- RhTe2 contact to ML GaS: ML-r2SCAN+rVV10 with HSE06 band edges (remark: this method failed a lab check) Schottky barrier Φ_n 1.3 eV
- monolayer SnSe on Y(10-10): ML-r2SCAN+rVV10 with HSE06 band edges (remark: this method failed a lab check) Schottky barrier Φ_n 0.7 eV